Learned estimates of DFT results (not calculations).

ML-DFT (r2SCAN) predicts that Ca-Al-O glass (cation ratio Ca:Al = 59:41) (remark: a learned potential made the glass) has an εs of 11.3.
ML-DFT (r2SCAN) gives amorphous Ti66Zr19Al15 oxide (remark: a learned potential made the glass) an εs of 25.2.
ML-DFT (r2SCAN) predicts that Al30.5Zr15O11.4N43 glass (remark: a learned potential made the glass) has an εs of 16.6.
ML-DFT (r2SCAN) predicts that amorphous La47Hf25Zr18Lu10 oxide (remark: a learned potential made the glass) has an εs of 22.7.